Output of a DFT surrogate:

[ML-r²SCAN] CoAl on GaAs(001): interface energy = 1.45 J/m²
[ML-HSE] CsLiBrCl (space group Cmcm): predicted band gap = 6.10 eV